Estimates, from a fitted model

# ML-estimated Debye temperature [K]; ML-estimated thermal conductivity k [W/(m K)]; ML-estimated polycrystalline bulk modulus [gigapascals]; ML-estimated melting point [K]
osmium(IV) bromide (OsBr4) (Cmmm) 120 1.50 13.2 510
Ta3C 340 31.0 249 3000
Li2SiAu (F-43m) 300 58 75 1200
Pt0.7Rh0.3 300 70 271 1900
PdTe0.31Bi0.69 160 14.7 91 1000
Ba3ZnPtO6 320 1.26 112 1800
Fe2GaRh 340 17.4 170 1600
PrNi0.18Co1.62As2 310 8.7 86 1500
KYSe2 260 3.20 39.5 1700
VP2Se8 160 1.47 17.2 720
BaGa5 290 20.8 52 940
Li0.3Ta0.6Cs0.4Te2 130 0.487 21.4 1100
K4SCl2O10 260 0.97 21.8 680
GaCuSb2 240 29.2 60 770
Sm2PbGe2 220 9.7 66 1400
GdVGe3 340 3.44 101 1500
ErHfAl 260 8.6 84 1700
W1.15Ni0.85 390 17.9 292 2100
NiHg3 (Pnma) 130 29.2 75 660
BiIr2 200 7.7 194 1600
CsS2 130 0.77 12.2 720
Cu5Pt2 310 162 181 1400
EuPt3 220 14.5 164 2100
Bi1.62Sb0.38Cu (Pa-3) 170 18.4 64 700
Fe3Cd0.15Ga0.85 (Fm-3m) 350 18.8 137 1400
SrSb2 200 1.25 32.9 1200
ZnGe2(BO4)2 570 5.2 125 1400
NdPt9P4 230 10.3 203 1600
Sr8Ga16.19Si29.81 360 11.2 71 1000
LiAuSi2 320 30.3 94 1000
Ca2Zn0.6Cu0.4Sb2 270 1.36 46.4 1500
Sr2CuTe0.12W0.88O6 360 2.42 139 1900